Machine-learning estimates, not calculations

compound & case & functional & remark & trap level E$_t$ − E$_v$ (2-/0) [eV] \\
\hline
m-HfO$_2$ & complex of a H interstitial and a Cu interstitial ($\mathrm{H_{i}}$–$\mathrm{Cu_{i}}$) & ML-predicted HSE & shallow levels aren't counted & 5.2 \\